Approximate values: calculated results with some random noise added.

The approximate r²SCAN prediction for the energy at the Si site in bulk Si0.5Ge0.5 relative to the main interface site of the Si0.5Ge0.5/Si(110) heterojunction with Al on an interfacial Ge or Si site (at a coverage of 1.19 × 10¹⁴ atoms cm⁻²) (remark: the alloy is an ordered stand-in) is about 0.0 eV.
The approximate r²SCAN functional places the binding energy (positive if bound) for (Na_Mg–v_Mg)^{-} formed from Na_Mg^{-} + v_Mg^{0} for Na on Mg's site next to a vacancy of Mg in MgO (Fm-3m) at about -0.2 eV.
Approximate r²SCAN | Ga migration by the vacancy mechanism in BeO (P63mc, wurtzite, on Be's site, paired with a vacancy of Be, charge -1) | upper limit of the migration energy for three-dimensional diffusion | about 2.0 eV
For In on Ga's site next to interstitial F in wurtzite GaN (P63mc) (remark: In_Ga–F_i(+1) is lower with its parts further apart; In_Ga–F_i can rearrange into a lower defect; the host may rearrange around In_Ga–F_i(+1); F_i can rearrange into a lower defect), approximate HSE gives the binding energy (positive if bound) for (In_Ga–F_i)^{+} formed from In_Ga^{0} + F_i^{+} as -0.1 eV.
When Ag3Rh on amorphous ZrO2 (remark: a learned potential made the glass) is treated with approximate r²SCAN, the work per unit area to separate the interface without relaxation is about 0.5 J m⁻².
